Machine-learning estimates, not calculations

With ML-predicted r2SCAN+rVV10, we obtain for CsCl-type ThTe (111) deposited on orthorhombic FeP2 (001) (remark: this method failed a lab check: work of separation) a work of separation of 3.6 J/m².

Calculations on tetragonal TiSb2 (101) deposited on tetragonal PdS (110) with ML-predicted r2SCAN+rVV10 (remark: this method failed a lab check: work of separation) yield a work of separation of 1.5 J/m².

Calculations on tetragonal TiH2 (101) deposited on hexagonal Zr5Al3C (0001) with ML-predicted r2SCAN+rVV10 yield a work of separation of 2.5 J/m².

Calculations on hexagonal TaB2 (10-11) deposited on orthorhombic PdGe (101) with ML-predicted r2SCAN+rVV10 yield a work of separation of 2.2 J/m².